Machine-learning estimates, not calculations

Compound & Functional & Remark & Work of separation [J/m²] \\
\hline
MgI$_2$ (0001) [P$\bar{3}$m1]/KN$_3$ (100) [I4/mcm] & ML-r²SCAN+rVV10 & - & 0.19 \\
NdAlO$_3$ (10$\bar{1}$4) [R$\bar{3}$c]/Sc$_2$S$_3$ (001) [Fddd] & ML-r²SCAN+rVV10 & - & 1.03 \\
CuTe (001) [Pmmn]/SrZnF$_4$ (001) [I4$_1$/a] & ML-r²SCAN+rVV10 & this method failed a lab check: work of separation & 0.25 \\
C2/m Ga4GeO8(001) on I4/mmm Ba2ZrO4(110) & ML-r²SCAN+rVV10 & - & 1.43 \\
PtSb (10$\bar{1}$0) [P6$_3$/mmc]/LiBr (100) [Fm$\bar{3}$m] & ML-r²SCAN+rVV10 & this method failed a lab check: work of separation & 0.23 \\
Fm-3m HfN(100) on I4/mcm Ta2B(001) & ML-r²SCAN+rVV10 & - & 2.93 \\
CuI (100) [F$\bar{4}$3m]/FeSe$_2$ (101) [Pnnm] & ML-r²SCAN+rVV10 & - & 0.54 \\
YSi$_2$ (001) [I4$_1$/amd]/ScPdSb (100) [F$\bar{4}$3m] & ML-r²SCAN+rVV10 & this method failed a lab check: work of separation & 1.96 \\